Surrogate-model predictions

When the oxygen–germanium complex (O(C)–Ge(C)) in 4H-SiC is calculated with estimated DFT-HSE06, the association energy (Fermi level at the valence band maximum, positive means attraction) is 0 eV.